Machine-learning estimates, not calculations

Q: What does ML-predicted r2SCAN+rVV10 give for Fm-3m Pt(111) deposited on Fm-3m NaCl(110) (remark: this method failed a lab check: work of separation)?
A: The ideal work of separation is 0.71 J/m^2.